Crystal & Theory & Interfacial energy [J/m2] \\
\hline
TiRh$_3$ on an α-Ga$_2$O$_3$(0001) substrate & ML-r2SCAN meta-GGA & 0.44 \\
PtGa$_2$ on an InAs(110) substrate & ML-r2SCAN meta-GGA & 0.72 \\